Task: estimate the ML-r²SCAN+rVV10 result for the NbCuF6 (0001) surface (R-3, #148).
Answer: IP 5.46 eV

Task: estimate the ML-r²SCAN+rVV10 result for WVGeP (Pmn21, #31).
Answer: formation energy per atom -0.41 eV/atom

Q: What does ML-r²SCAN+rVV10 give for bilayer CuC3H3O3 (remark: this method failed a lab check)?
A: The work of separation is 0.338 J m-2.

Q: What does an ML model of a learned potential give for amorphous Si51Ti35Ta14 oxynitride with 37% N?
A: The mass density (ρ) is 4.03 g/cm³.

Q: What does ML-r²SCAN give for amorphous Bi36Te35Al20Ge9 oxide (remark: a learned potential made the glass)?
A: The ε(0) is 18.2.

Task: estimate the ML-r²SCAN+rVV10 with HSE06 band edges result for mercury on the aluminum site (Hg_{Al}) in AlHgAsSe (R3m, #160) (remark: further charges may be stable).
Answer: transition level ε(0/-1) measured from the VBM 0.12 eV

Task: estimate the ML-r²SCAN+rVV10 result for the Pd (111)/TaSi2 (0001) interface (remark: this method failed a lab check).
Answer: work of separation 4.90 J m-2

Q: What does ML-r²SCAN+rVV10 give for the Al3N2O2F11 (001) surface (C2/m, #12)?
A: The surface formation energy is 0.56 J m-2.

Task: estimate the ML-r²SCAN+rVV10 result for Si0.65Al0.24Hf0.11O1.88 glass (remark: a learned potential made the glass).
Answer: formation energy relative to the pure elements -3.07 eV/atom

Q: What does ML-r²SCAN with HSE06 band edges give for La2Sb on AlN(10-10) (remark: this method failed a lab check)?
A: The Schottky barrier Φn is 2.31 eV.

Q: What does ML-r²SCAN+rVV10 give for Ni2Te3 (P-1, #2)?
A: The formation energy per atom is -0.17 eV/atom.

Q: What does ML-r²SCAN give for Bi2RhBa (I4/mmm, #139)?
A: The formation energy per atom is -0.60 eV/atom.